Crystal; Symmetry; Theory; B_0 [GPa]
rhombohedral Sn2In3ZrSe8; R-3m, No. 166; ML-r²SCAN+rVV10; 50
rhombohedral ZrSi9Pd3RuO28; R-3m, No. 166; ML-r2SCAN; 136
TaTe6Mo2Au; C2/m; ML-r2SCAN; 31
tetragonal ordered AgGa0.5Al0.5Se2; I-4, No. 82; ML-r2SCAN; 58
orthorhombic Cu3Lu2CsSe5; Cmcm, No. 63; ML-r²SCAN+rVV10; 55
Be6Ga3Fe2Pd5; P-42m; ML-r2SCAN; 151
tetragonal AlCu4P10; P42, No. 77; ML-r2SCAN; 91
tetragonal In8PdCa2; P4/mmm, No. 123; ML-r2SCAN; 51
monoclinic Au6Pd14NiCu9Co; C2/m, No. 12; ML-r2SCAN; 174
orthorhombic Sn2Al3RhMgY2; Amm2, No. 38; ML-r2SCAN; 84
monoclinic Mn8CaO16; Pc, No. 7; ML-r²SCAN+U; 148
orthorhombic Pd8Ca2As; Amm2, No. 38; ML-r2SCAN; 118